{"formula": "MgMn3Se4", "sg": "P-4m2", "xc": "ML-r2SCAN+rVV10 and PBEsol+U", "ε(0)": 8}
{"formula": "Gd3ZnAlS7", "sg": "P63", "xc": "ML-r2SCAN and HSE06", "ε(0)": 16}
{"formula": "lanthanum oxyselenide (La2O2Se)", "sg": "P-3m1", "xc": "ML-r2SCAN", "ε(0)": 16}
{"formula": "Ag4SnMo2O8", "sg": "I-4", "xc": "ML-r2SCAN+U, with HSE06's ε∞", "ε(0)": 13}
{"formula": "Ti11IrO24", "sg": "P2", "xc": "ML-r2SCAN+U and HSE06", "ε(0)": 74}
{"formula": "C5H9NOS", "sg": "P21/c", "xc": "ML-r2SCAN and r2SCAN+rVV10", "ε(0)": 3.8}
{"formula": "LiGeI3", "sg": "P213", "xc": "ML-r2SCAN and r2SCAN+rVV10", "ε(0)": 19}
{"formula": "BaCo(PO4)2", "sg": "Pmn21", "xc": "ML-r2SCAN+U and HSE06", "ε(0)": 11}
{"formula": "Cd2SnTeIr2O12", "sg": "Ia-3", "xc": "ML-r2SCAN", "ε(0)": 16}
{"formula": "RbKMoO4", "sg": "Cc", "xc": "ML-r2SCAN", "ε(0)": 6.4}
{"formula": "Sr2Al2O5", "sg": "C2/m", "xc": "ML-r2SCAN", "ε(0)": 10}
{"formula": "Y7Cu16MnO32", "sg": "C2", "xc": "ML-r2SCAN+U and PBEsol+U", "ε(0)": 16}
{"formula": "Mg2MnHfS5", "sg": "Cmc21", "xc": "ML-r2SCAN and PBEsol+U", "ε(0)": 21}
{"formula": "strontium selenide (SrSe)", "sg": "Fm-3m", "xc": "ML-r2SCAN and r2SCAN+rVV10", "ε(0)": 10}
{"formula": "gallium arsenate (GaAsO4)", "sg": "Imma", "xc": "ML-r2SCAN+U and HSE06", "ε(0)": 9}
{"formula": "BaAl2Si2O8", "sg": "C2/c", "xc": "ML-r2SCAN", "ε(0)": 8}
{"formula": "CsSr(N3)3", "sg": "C2/c", "xc": "ML-r2SCAN", "ε(0)": 7}
{"formula": "cubic spinel nickel rhodite", "xc": "ML-r2SCAN+U and HSE06", "ε(0)": 10}
{"formula": "Rb7GaP8O24", "sg": "P1", "xc": "ML-r2SCAN", "ε(0)": 6.1}
{"formula": "Na7Be7As8P6", "sg": "P21", "xc": "ML-r2SCAN", "ε(0)": 12}
{"formula": "Y2HfAl6O14", "sg": "Imma", "xc": "ML-r2SCAN", "ε(0)": 18}
{"formula": "MgZn2Al6O12", "sg": "P-3m1", "xc": "ML-PBE0", "ε(0)": 10}
{"formula": "Lu4Hf3S12", "sg": "C2/m", "xc": "ML-r2SCAN and r2SCAN+rVV10", "ε(0)": 17}
{"formula": "Ag3In2AlSe6", "sg": "Imm2", "xc": "ML-r2SCAN and r2SCAN+rVV10", "ε(0)": 11}
{"formula": "NbTeSeI2", "sg": "P-1", "xc": "ML-r2SCAN and r2SCAN+rVV10", "ε(0)": 9}
{"formula": "SrSbTeICl2", "sg": "P1", "xc": "ML-r2SCAN+rVV10", "ε(0)": 17}
{"formula": "Sr4Mg2Fe3O9", "sg": "Immm", "xc": "ML-r2SCAN+U, with HSE06's ε∞", "ε(0)": 15}
{"formula": "Sr3PdAl10O20", "sg": "C2/m", "xc": "ML-r2SCAN", "ε(0)": 10}
{"formula": "Ca6Sn9Se16S8", "sg": "Pmc21", "xc": "ML-r2SCAN+rVV10", "ε(0)": 17}
{"formula": "LiSeH", "sg": "Ama2", "xc": "ML-r2SCAN and r2SCAN+rVV10", "ε(0)": 5.4}
{"formula": "KTiGe5BiS10", "sg": "P31m", "xc": "ML-r2SCAN and r2SCAN+rVV10", "ε(0)": 21}
{"formula": "C8H7ClO2S", "sg": "P21/c", "xc": "ML-r2SCAN", "ε(0)": 3.9}